DyHfSi$_3$ [I4mm, No. 107] was studied in ML-r²SCAN, where its C$_{12}$ equals 80 GPa.

Within ML-r²SCAN, La$_{40}$Ga$_2$Ni$_7$Sb$_{16}$ [I4/mcm, No. 140] is found to have a C$_{12}$ of 37 GPa.

Rb2AcF6 [P21/c] was studied in ML-r²SCAN, where its C$_{12}$ equals 23 GPa.

ordered In$_{1.5}$Ga$_{1.5}$Pb$_3$Se$_7$ [Cccm, No. 66] was studied in ML-r2SCAN+rVV10, where its C$_{12}$ equals 26 GPa.

Mn$_3$Be$_4$Al$_2$Fe$_5$B$_6$ [C2/m, No. 12] was studied in ML-r²SCAN, where its C$_{12}$ equals 91 GPa.

Within ML-r²SCAN, Mg5Rh6In [Immm] is found to have a C$_{12}$ of 94 GPa.

B$_{14}$H$_{13}$PS [P2$_1$, No. 4] was studied in ML-r2SCAN+rVV10, where its C$_{12}$ equals 8 GPa.

Within ML-r²SCAN, Eu$_2$PS$_4$ [Pnma, No. 62] is found to have a C$_{12}$ of 28 GPa.